Machine-learning estimates, not calculations

At the estimated HSE06 level, the Be_B-V_B pair carrying total charge -4 in BN (F-43m) (zinc-blende) shows an activation energy for migration of 2.96 eV.
At the ML-HSE06 level, the O_Se-Ti_W complex in 2H-WSe2 shows a binding energy of the -2 complex of 0.32 eV.